Surrogate-model predictions for possibly hypothetical materials (not calculations).

Calculations on the (0001) surface of CaGa2H [P3m1] with ML-r2SCAN yield a specific surface energy of 0.73 J/m2.
With ML-r2SCAN, we obtain for the (010) surface of In$_{6}$NiGe$_{2}$Se$_{9}$ [#44] a specific surface energy of 0.30 J/m2.
With ML-r2SCAN, we obtain for the (210) surface of CaLaCoAl$_{2}$ [#62] a specific surface energy of 0.96 J/m2.
With ML-r2SCAN+D4, we obtain for the (130) surface of AgScCl$_{4}$ [#65] a specific surface energy of 0.21 J/m2.
With ML-r2SCAN, we obtain for the (170) surface of Re$_{2}$Rh [#63] a specific surface energy of 3.12 J/m2.
Calculations on the (110) surface of Ca$_{3}$In [#221] with ML-r2SCAN yield a specific surface energy of 0.63 J/m2.
Calculations on the (30-31) surface of Ti4InSnC2 [P-6m2] with ML-PBEsol yield a specific surface energy of 2.02 J/m2.
Calculations on the (101) surface of Sr$_{4}$As$_{2}$H$_{4}$O$_{3}$ [#139] with ML-r2SCAN+rVV10 yield a specific surface energy of 0.65 J/m2.
With ML-r2SCAN, we obtain for the (111) surface of Ca$_{6}$ZnGa$_{5}$ [#65] a specific surface energy of 0.80 J/m2.
With ML-r2SCAN, we obtain for the (0001) surface of YZn$_{2}$P$_{3}$Pd$_{12}$ [#155] a specific surface energy of 1.25 J/m2.
With ML-r2SCAN, we obtain for the (01-1) surface of Co3Ga5 [P-1] a specific surface energy of 1.35 J/m2.
With ML-r2SCAN, we obtain for the (010) surface of Pd$_{6}$Hg$_{2}$Bi [#65] a specific surface energy of 0.80 J/m2.
With ML-r2SCAN+rVV10, we obtain for the (130) surface of Ho2Ca [Cmcm] a specific surface energy of 0.90 J/m2.
With ML-r2SCAN, we obtain for the (001) surface of ZnSnP2 [P-4m2] a specific surface energy of 0.83 J/m2.
Calculations on the (001) surface of GdYInNi$_{5}$Pt$_{2}$ [#6] with ML-r2SCAN yield a specific surface energy of 1.53 J/m2.
With ML-r2SCAN+rVV10, we obtain for the (100) surface of Cs$_{2}$Sc$_{2}$PaS$_{6}$ [#12] a specific surface energy of 0.45 J/m2.